Surrogate-model predictions

According to ML-estimated r2SCAN+rVV10, cubic CaS(100) on top of rhombohedral Al2O3(0001) has a separation work of 1.42 J/m².
At the ML-estimated r2SCAN+rVV10 level, cubic MgAg(111) on top of cubic Li2Se(110) (remark: this method failed a lab check: work of separation) shows a separation work of 0.8 J/m².
At the ML-estimated r2SCAN+rVV10 level, cubic HfN(100) on top of monoclinic Ta2Se3(10-1) shows a separation work of 1.42 J/m².
At the ML-estimated r2SCAN+rVV10 level, hexagonal Ti5Si3(0001) on top of hexagonal La(0001) shows a separation work of 2.59 J/m².
At the ML-estimated r2SCAN+rVV10 level, tetragonal SmSF(001) on top of tetragonal Cu2HgSiTe4(001) shows a separation work of 0.42 J/m².
According to ML-estimated r2SCAN+rVV10, fcc Pb(111) on top of orthorhombic Cu3Ge(100) has a separation work of 1.55 J/m².
According to ML-estimated r2SCAN+rVV10, a Be(0001) coating on V-terminated V3Si(111) (remark: this method has passed no lab check, and failed one on pairs that react) has an ideal work of separation (W_sep) of 3.87 J/m².
At the ML-estimated r2SCAN+rVV10 level, F-43m NiMnSb(100) on Pm-3m KTaO3(100) (remark: this method failed a lab check: work of separation) shows a separation work of 1.05 J/m².
According to ML-estimated r2SCAN+rVV10, Fm-3m CaF2(111) on P-3m1 MgBe2N2(0001) has a separation work of 0.52 J/m².
At the ML-estimated r2SCAN+rVV10 level, R-3c Ni3C(10-14) on I4/mmm Sr4P2O(001) (remark: this method failed a lab check: work of separation) shows a separation work of 2.3 J/m².
According to ML-estimated r2SCAN+rVV10, cubic Fe4N(111) on top of orthorhombic NdGaO3(110) (remark: this method failed a lab check: work of separation) has a separation work of 2.15 J/m².
According to ML-estimated r2SCAN+rVV10, I4/mmm XeF2(101) on I41/a AgTcO4(112) has a separation work of 0.3 J/m².
At the ML-estimated r2SCAN+rVV10 level, orthorhombic ScGe(010) on top of orthorhombic Y4C5(100) shows a separation work of 1.34 J/m².
According to ML-estimated r2SCAN+rVV10, Fm-3m Th(111) on P2/c Lu2WO6(001) (remark: this method failed a lab check: work of separation) has a separation work of 2.67 J/m².
At the ML-estimated r2SCAN+rVV10 level, P63/mmc Pt2B(10-10) on Pmmn Ag3Sn(100) shows a separation work of 2.33 J/m².
At the ML-estimated r2SCAN+rVV10 level, Fm-3m YB12(110) on P-31m BaSb2O6(10-11) (remark: this method failed a lab check: work of separation) shows a separation work of 2.53 J/m².